ML estimates for real and hypothetical materials (not calculations).

At the ML-DFT (r2SCAN) level, non-crystalline Y30Bi10O60 (remark: a learned potential made the glass) shows an εs of 20.